Rough figures, taken from calculations and perturbed at random.

In the case of substitutional tungsten on the hafnium site in Hf1 O2 (No. 29) (remark: some electrons of W_Hf(-6) may be the host's own; W_Hf(-6) may not be converged; the host may rearrange around W_Hf(-6)), the metastable (−6/−5) CTL above the VBM from approximate PBE0 is about 6.09 eV.
The approximate PBE0 prediction for the metastable (−2/−1) CTL above the VBM of the yttrium–magnesium complex (Y_Zr–Mg_Hf) in Hf1 O4 Zr1 (No. 7, an ordered alloy) is about 1.97 eV.
Based on approximate r2SCAN, the metastable (−1/0) CTL above the VBM for the silicon–nitrogen complex (Si_Zr–N_O) in m-ZrO2 is estimated at 1.19 eV.
Turning to the nitrogen–fluorine complex (N_i–F_O) in baddeleyite-type HfO2 (remark: F_O–N_i can rearrange into a lower defect), the approximate HSE06 metastable (0/+1) CTL above the VBM amounts to 2.17 eV.
Next is Al on Ga's site next to C on O's site in β-Ga2O3 (C2/m) (remark: Al_Ga–C_O(+4) has rearranged away from the named sites), where approximate HSE06 puts the metastable (+3/+4) CTL above the VBM at about 2.22 eV.
For the metastable (0/+1) CTL above the VBM for the hydrogen–vacancy complex (H_i–V_Zr) in O4 Si1 Zr1 (No. 141) (remark: the host may rearrange around v_Zr–H_i(+1); the host may rearrange around v_Zr–H_i(0)), the approximate PBE0 value is 2.4 eV.
Applied to the silicon–nitrogen complex (Si_Hf–N_O) in Hf1 O4 Zr1 (No. 7, an ordered alloy), approximate r2SCAN gives the metastable (0/+1) CTL above the VBM as about 1.9 eV.
When the copper–calcium complex (Cu_i–Ca_Hf) in baddeleyite-type HfO2 is treated with approximate HSE06, the metastable (−3/−2) CTL above the VBM is 4.7 eV.
Entry for Si on Ga's site next to interstitial F in wurtzite GaN (P63mc): approximate r2SCAN metastable (0/+1) CTL above the VBM = about -0.25 eV.
The metastable (0/+1) CTL above the VBM obtained with approximate r2SCAN for the vacancy–carbon complex (V_O–C_O) in o-HfO2 (No. 29) is 2.1 eV.
Our approximate HSE06 estimate of the metastable (+3/+4) CTL above the VBM for the lithium–nitrogen complex (Li_i–N_O) in wurtzite ZnO (remark: N_O–Li_i(+4) may not be converged) is 0.1 eV.
